Estimates, from a fitted model

Columns: ML-estimated elastic modulus E [GPa]; ML-estimated atomic volume [Å³ per atom]; ML-estimated θ_D [K]; ML-estimated heat of formation [eV/atom]; ML-estimated thermal expansion coefficient [10⁻⁶/K]
Cr2NbO8Sb, 275 10.77 610 -2.3 5.0
Zr4.25Ti0.75Si3, 230 18.38 450 -0.9 9.1
SrFe0.8Mn1.2, 43.0 24.5 210 0.11 18.8
O2Zr3Si2N3, 238 13.05 540 -2.0 7.4
Ti0.9In0.1, 130 17.89 370 -0.10 10.4
K3PGa6N6, 139 15.13 430 -0.52 12.4
PdB, 193 10.32 370 -0.20 10.6
Ce2Fe2Si2C (space group No. 12), 155 16.81 350 -0.64 11.5
Cu3TaS3.38Te0.62, 62 21.1 250 -0.65 10.5
LuV, 84 21.0 210 0.04 9.2
Ca2ZrO4, 182 13.25 560 -3.6 10.6
Nb0.5Co2.5, 227 12.17 430 -0.11 9.8
K3FeF6, 43.4 16.42 330 -2.9 23.5
Sr2LiInSi2, 79 25.1 310 -0.46 14.7
Mo2Cr8O9N, 231 10.41 540 -1.8 7.9
Sr3In4Pd8, 80 21.0 210 -0.66 16.1
SmMgAl (space group P-62m), 92 24.2 340 -0.37 13.6
Ta3C2, 413 12.57 470 -0.72 6.1
RuPtSb6, 117 24.6 240 -0.32 9.7
Sr2SnGe2, 62 27.6 230 -0.61 17.1
Ta0.9Fe0.1, 208 17.51 270 -0.03 7.2
HfNbTaTiVN5, 419 10.44 580 -1.5 7.8
Os0.89Ru0.11AsS, 282 16.07 430 -0.45 6.9
C5H3Tm, 57 10.31 360 -0.14 19.9
Sn2GaGe2, 70 23.8 240 0.00 14.4
AlNi0.72Cu0.28, 183 12.32 480 -0.56 14.3
Sr6Li5Tb2In3Ge8, 81 23.9 270 -0.61 16.4
Ni0.28Fe0.72, 153 12.04 400 -0.01 10.8
Zr0.47Ti0.53, 95 20.3 300 -0.04 7.1
Ta0.8V0.2C, 505 10.74 610 -0.69 7.5
CsC2O, 18.2 22.0 160 -0.64 25.7
Fe2Ge2O7 (space group C2/m), 162 11.57 520 -1.8 6.0